Output of a DFT surrogate for known or invented materials (not simulated directly)

According to ML-HSE06, the monoclinic ScCuAgF6(001) surface (C2/c) (from the bulk band edges) has an ionization potential of 7.3 eV.

According to ML-r2SCAN, monoclinic TaTiPbRbS6 (P21/m) has a m_h* of 1.0 m0.

At the ML-r2SCAN level, melt-quenched amorphous Mo0.63B0.37 (remark: a learned potential made the glass) shows an E_form of -0.1 eV/atom.

At the ML-r²SCAN+rVV10 with HSE06 band edges level, ML ZrSe3 contacted by TiC(100) (remark: this method failed a lab check) shows a Schottky barrier height for electrons of 0.4 eV.

According to ML-r²SCAN+rVV10, ML TiS3 contacted by Pd(111) has a work of separation without relaxation of 1.7 J/m2.

According to ML-r2SCAN, the orthorhombic Ga4Mg7Y(041) surface (Pbam) has a r2SCAN E_ad(CO) of -1.1 eV.

According to ML-r2SCAN, LaMg7TlZnCu (Pmmm) has a plasma energy of 3.8 eV.

According to ML-HSE06, monoclinic MnLaN3 (C2/m) has a predicted bandgap of 1.4 eV.